Estimates, from a fitted model

# ML-estimated formation enthalpy [eV atom⁻¹]; ML-estimated highest optical mode frequency [cm⁻¹]; ML-estimated melting point [kelvin]; ML-estimated thermal conductivity [W/mK]
RbBrO$_{2}$F$_{2}$ (Pca2$_{1}$, orthorhombic): -1.2 770 462 0.68
Na$_{6}$Hf$_{2}$H$_{6}$Se$_{3}$O$_{19}$: -1.8 1900 894 1.25
Cd$_{0.65}$Mg$_{0.35}$Te: -0.69 250 1227 1.99
K2CS3: -0.8 1200 689 1.31
CuGa$_{2}$Te$_{3}$Br: -0.50 230 989 1.84
CdTe$_{3}$Ge: -0.26 260 833 0.64
YSi$_{5}$: -0.21 480 1241 10.6
H4N (Pm-3m): -0.18 3300 183 6.0
hafnium pyrophosphate (HfP$_{2}$O$_{7}$): -3.0 1300 1864 6.8
Cu$_{0.0306}$Mg$_{0.9894}$O$_{2}$ (P$\bar{3}$m1, trigonal): -2.0 860 1511 13.0
W$_{0.3}$Pd$_{3.7}$ (P6$_{3}$/mmc, hexagonal): -0.05 220 1614 27.5
KHgAs$_{3}$O$_{9}$: -1.4 960 1029 1.92
NaH$_{2}$ClO$_{2}$ (Cmcm, orthorhombic): -1.0 2500 453 1.27
NaH2ClO: -1.5 2500 581 1.85
LuAl: -0.45 310 1529 17.0
RbBrO4: -0.50 900 559 1.49
Al$_{3}$Li$_{5}$F$_{14}$: -3.6 700 955 5.1
Ti$_{2}$Al: -0.31 350 1787 13.2
RbYbCl$_{4}$: -2.5 270 966 1.04
Y3ONS2: -2.7 570 2040 3.20
CaH$_{4}$(FO)$_{2}$: -2.1 3000 625 2.11
TmOs$_{2}$: -0.33 260 2717 10.7
AlBrO: -2.5 850 1148 5.6
strontium phosphide (Sr$_{3}$P$_{2}$): -1.2 240 1766 1.77